Estimates from a network trained on simulations for possibly hypothetical materials.

W alloyed with Nb (T = 700 K) / ML-r2SCAN meta-GGA / ΔG_seg at grain boundaries: -0.31 eV
amorphous Ga30Ge26Sb10Te34 / ML-r2SCAN+rVV10 (remark: a learned potential made the glass) / tensile modulus: 44.9 GPa
Ba4CaMn7O15 (space group Cmce) / ML-r2SCAN+U and HSE06 / static dielectric constant: 16.2
Au (111)/1L-WSi2N4 junction / ML-r2SCAN+rVV10 / work of adhesion W_adh for rigid separation: 0.49 J/m2